Calculated results with some random noise added

[approximate HSE06] monoclinic ZrO2, V_O vacancy beside a fluorine atom occupying an oxygen site: transition level below conduction band (+3/+2) = 2.07 eV
[approximate HSE06] β-Si3N4, Ge_Si-V_Si complex (remark: Ge_Si–v_Si can rearrange into a lower defect; v_Si can rearrange into a lower defect): pair binding energy for a Fermi level at the valence band's top = 0.03 eV
[approximate r2SCAN] Cu2O, +2 state of Mo_i, cuprite (remark: The search reached its limit of time before it had tried every likely hop, so a lower path is likelier than usual): migration barrier (in all three dimensions) = 1.3 eV
[approximate HSE06] bulk 2H-MoS2, F on the S sublattice with the Re_Mo substitutional defect as its nearest neighbour: transition level above valence band (0/-1) = 1.03 eV
[approximate HSE06] wurtzite GaN, nearest-neighbour configuration of one Fe atom in place of a host Ga atom and a single Ga vacancy: ε(-2/-3) measured down from the conduction band edge = 1.49 eV
[approximate HSE06] 3C-SiC, B substituting for Si and one B atom in place of a host Si atom on neighbouring sites: complex binding energy with E_F at mid-gap = -0.36 eV
[approximate HSE06] diamond, substitutional beryllium on the carbon sublattice paired with silicon at a carbon site: neutral complex dissociation energy = 2.85 eV
[approximate r2SCAN] CaF2 (Fm-3m), Ni interstitial with charge +2, fluorite-type, unpaired electrons: 2: migration barrier (in all three dimensions) = 1.98 eV